Estimated by a model fitted to DFT

## CaF2 (Fm-3m), Ag on Ca's site next to interstitial vanadium (V, which isn't a vacancy)
ML-hybrid DFT (HSE06) results
binding energy (positive if they attract) (Ag_Ca(-2) + vanadium_i(-1) → Ag_Ca–vanadium_i(-3)): 0.64 eV

## α-quartz SiO2 (P3221), first-neighbour pair formed by a single Fe interstitial and the H interstitial
estimated HSE06 results
binding energy (positive if they attract) (Fe_i(+1) + H_i(+1) → Fe_i–H_i(+2)): -1.15 eV

## HfO2 (Pca21), C in interstitial configuration in the +2 charge state, polar orthorhombic
ML-predicted r2SCAN results
long-range migration barrier: 1.11 eV

## bulk 2H-MoS2, Nb_Mo-Ta_Mo complex
estimated HSE06 results
binding energy for E_F pinned at the conduction band's bottom: -0.58 eV